# Surrogate-model predictions

[ML-r2SCAN with HSE06 band edges] MoY₆O₁₂ (R-3), vanadium atom occupying a Mo lattice site, defect formation energy minimized over growth conditions (remark: further charges may be stable): formation energy with the Fermi level at midgap = 1.34 eV
[an ML model of the study of a defect (r2SCAN, against HSE06's band edges)] NbScO₄ (P2/c), Ta atom occupying a Nb lattice site (remark: further charges may be stable): ΔH_f of the defect at E_F = E_VBM + E_g/2 in its most favorable growth limit = -0.45 eV
[ML-r2SCAN+rVV10 with HSE06 band edges] MgHgS2 (P3m1), S vacancy, in the growth that favours it most (remark: further charges may be stable): formation energy with the Fermi level at midgap = 1.31 eV
[an ML model of the study of a defect (r2SCAN, against HSE06's band edges, with one trapped carrier's self-interaction removed)] GaZnPS (Pmm2), Cu atom occupying a Zn lattice site (remark: further charges may be stable): ΔH_f of the defect at E_F = E_VBM + E_g/2 in its most favorable growth limit = -0.06 eV
[an ML model of the study of a defect (r2SCAN+rVV10, against HSE06's band edges, with one trapped carrier's self-interaction removed)] ordered GeSe₀.₅S₀.₅ (Pmc2₁), N atom occupying a S lattice site (remark: further charges may be stable): ΔH_f of the defect at E_F = E_VBM + E_g/2 in its most favorable growth limit = 1.81 eV
[an ML model of the study of a defect (r2SCAN+rVV10, against HSE06's band edges)] Cs₂O₂ (Immm), interstitial F (remark: further charges may be stable): ΔH_f of the defect at E_F = E_VBM + E_g/2 in its most favorable growth limit = 0.04 eV
[ML-r2SCAN+rVV10 with HSE06 band edges] NbAg₃Se₂S₂ (Cmm2), Ag-on-Nb antisite defect, defect formation energy minimized over growth conditions (remark: further charges may be stable): formation energy with the Fermi level at midgap = 2.21 eV
[ML-r2SCAN+rVV10 with HSE06 band edges] HfSe2 (P-3m1), interstitial Os, in the growth that favours it most (remark: further charges may be stable): formation energy with the Fermi level at midgap = 1.65 eV
[ML-r2SCAN with HSE06 band edges] LaTa3O9 (C2/m), N on O's site, in the growth that favours it most (remark: further charges may be stable): formation energy with the Fermi level at midgap = 2.10 eV
[ML-r2SCAN with HSE06 band edges] Be₁₃Ca₂N₁₀ (C2), S atom occupying a N lattice site, defect formation energy minimized over growth conditions (remark: further charges may be stable): formation energy with the Fermi level at midgap = 2.11 eV
[an ML model of the study of a defect (r2SCAN+rVV10, against HSE06's band edges)] famatinite In₀.₂₅Ga₀.₇₅As, interstitial H (remark: further charges may be stable): ΔH_f of the defect at E_F = E_VBM + E_g/2 in its most favorable growth limit = 1.98 eV
[ML-r2SCAN+rVV10 with HSE06 band edges] MoSeO (P-3m1), C atom occupying an O lattice site, defect formation energy minimized over growth conditions (remark: further charges may be stable): formation energy with the Fermi level at midgap = 2.86 eV
[an ML model of the study of a defect (r2SCAN, against HSE06's band edges, with one trapped carrier's self-interaction removed)] CaSb₂O₆ (P-31m), interstitial H (remark: further charges may be stable): ΔH_f of the defect at E_F = E_VBM + E_g/2 in its most favorable growth limit = -0.08 eV
[ML-r2SCAN with HSE06 band edges] Sn3S5 (Cmcm), interstitial S, in the growth that favours it most (remark: further charges may be stable): formation energy with the Fermi level at midgap = 0.89 eV
[ML-r2SCAN with HSE06 band edges] ScGa₇O₁₂ (P-1), Sb atom occupying a Ga lattice site, defect formation energy minimized over growth conditions (remark: further charges may be stable): formation energy with the Fermi level at midgap = 0.29 eV